Zr6FeSn (space group Pm-3); ML-r2SCAN meta-GGA; largest local spin moment inside an integration sphere 2.66 μB